Estimates, from a fitted model

Columns: ML-estimated point of fusion [K]; ML-estimated volume per atom [Å³]; ML-estimated enthalpy of formation from the elements [eV per atom]; ML-estimated coefficient of thermal conductivity [W/(m K)]
Cs8O6Zr = 1011 27.8 -1.84 0.64
Y2InCuO6 = 1891 12.76 -2.66 4.0